{"formula": "Cr(110) on BaWO4(001) (scheelite structure)", "xc": "ML-r2SCAN+rVV10 with HSE06 band edges", "n-SBH [eV]": 1.50}
{"formula": "Rh(001) on NaCl(001) (rock salt structure)", "xc": "ML-r2SCAN+rVV10 with HSE06 band edges", "n-SBH [eV]": 2.67}
{"formula": "Sr-terminated SrHfO3 (010) with a Mo (110) overlayer", "xc": "ML-r2SCAN+rVV10 with HSE06 band edges", "n-SBH [eV]": 1.75}
{"formula": "KCl (001) with a Sn (100) overlayer", "xc": "ML-r2SCAN+rVV10 with HSE06 band edges", "n-SBH [eV]": 3.16}
{"formula": "Nb2O5 (110) with a TiN (001) overlayer", "xc": "ML-r2SCAN+rVV10 with HSE06 band edges", "n-SBH [eV]": 0.55}
{"formula": "LiF (110) with a Be (0001) overlayer", "xc": "ML-r2SCAN+rVV10 with HSE06 band edges", "n-SBH [eV]": 6.07}
{"formula": "Ni(001) on Li2O(110) (antifluorite structure)", "xc": "ML-r2SCAN+rVV10 with HSE06 band edges", "n-SBH [eV]": 3.47}
{"formula": "RuAl(110) on Al2O3(01−12) (corundum structure)", "xc": "ML-r2SCAN+rVV10 with HSE06 band edges", "n-SBH [eV]": 4.09}
{"formula": "AlF3 (11−20) with a Co (0001) overlayer", "xc": "ML-r2SCAN+rVV10 with HSE06 band edges", "n-SBH [eV]": 2.21}
{"formula": "Ta2O5 (110) with a Ni (001) overlayer", "xc": "ML-r2SCAN+rVV10 with HSE06 band edges", "n-SBH [eV]": 1.72}
{"formula": "BaO (001) with a Cr (110) overlayer", "xc": "ML-r2SCAN+rVV10 with HSE06 band edges", "n-SBH [eV]": 0.50}
{"formula": "LiTaO3 (11−20) with a Co (0001) overlayer", "xc": "ML-r2SCAN+rVV10 with HSE06 band edges", "n-SBH [eV]": 1.47}
{"formula": "corundum-structured Al2O3 (01−12) with a Cd (0001) overlayer", "xc": "ML-r2SCAN+rVV10 with HSE06 band edges", "n-SBH [eV]": 3.72}
{"formula": "CaWO4 (112) with a Zn (0001) overlayer", "xc": "ML-r2SCAN+rVV10 with HSE06 band edges", "n-SBH [eV]": 1.18}
{"formula": "Sr2TiO4 (001) with a W (110) overlayer", "xc": "ML-r2SCAN+rVV10 with HSE06 band edges", "n-SBH [eV]": -0.19}
{"formula": "CaTiO3 (100) with a RuAl (110) overlayer", "xc": "ML-r2SCAN+rVV10 with HSE06 band edges", "n-SBH [eV]": 0.19}
{"formula": "SrMoO4 (001) with a RuAl (110) overlayer", "xc": "ML-r2SCAN+rVV10 with HSE06 band edges", "n-SBH [eV]": 0.94}
{"formula": "BaSO4 (001) with a Sn (100) overlayer", "xc": "ML-r2SCAN+rVV10 with HSE06 band edges", "n-SBH [eV]": 4.18}
{"formula": "V(110) on CaO(110) (rock salt structure)", "xc": "ML-r2SCAN+rVV10 with HSE06 band edges", "n-SBH [eV]": 1.17}
{"formula": "BeO (10−10) with a Mo (110) overlayer", "xc": "ML-r2SCAN+rVV10 with HSE06 band edges", "n-SBH [eV]": 5.09}
{"formula": "KBr (001) with an Ag (001) overlayer", "xc": "ML-r2SCAN+rVV10 with HSE06 band edges", "n-SBH [eV]": 2.16}
{"formula": "LiF (110) with a Pd (001) overlayer", "xc": "ML-r2SCAN+rVV10 with HSE06 band edges", "n-SBH [eV]": 6.37}
{"formula": "SrMoO4 (112) with a NiAl (110) overlayer", "xc": "ML-r2SCAN+rVV10 with HSE06 band edges", "n-SBH [eV]": 0.85}
{"formula": "KBr (001) with an Y (0001) overlayer", "xc": "ML-r2SCAN+rVV10 with HSE06 band edges", "n-SBH [eV]": 0.86}